Task: estimate the ML-r2SCAN result for amorphous Si82Sc18 oxynitride with 9% N (remark: a learned potential made the glass).
Answer: per-atom formation energy -2.83 eV atom⁻¹

Task: estimate the ML-r2SCAN result for amorphous (Sc₂O₃)₀.₃₈₉(SiO₂)₀.₆₁₁ (remark: a learned potential made the glass).
Answer: per-atom formation energy -3.31 eV atom⁻¹

Q: What does ML-r2SCAN give for amorphous (La₂O₃)₀.₄₄₄(SiO₂)₀.₄₉₆(Al₂O₃)₀.₀₆ (remark: a learned potential made the glass)?
A: The per-atom formation energy is -3.45 eV atom⁻¹.

Q: What does ML-r2SCAN+D3 give for amorphous Ga₁₆Ge₂₁Te₂₅Se₃₈ (remark: a learned potential made the glass)?
A: The per-atom formation energy is -0.23 eV atom⁻¹.

Q: What does ML-r2SCAN+D3 give for amorphous Ga6Sb6Te88 (remark: a learned potential made the glass)?
A: The per-atom formation energy is 0.05 eV atom⁻¹.

Task: estimate the ML-r2SCAN+D3 result for amorphous Ga₁₈Si₁₃Se₉S₆₀ (remark: a learned potential made the glass).
Answer: per-atom formation energy -0.50 eV atom⁻¹

Q: What does ML-r2SCAN+D3 give for amorphous Ge₂₄Si₁₉Se₅₇ (remark: a learned potential made the glass)?
A: The per-atom formation energy is -0.24 eV atom⁻¹.

Task: estimate the ML-r2SCAN result for amorphous (SiO₂)₀.₇₇₃(Al₂O₃)₀.₂₂₇ (remark: a learned potential made the glass).
Answer: per-atom formation energy -2.96 eV atom⁻¹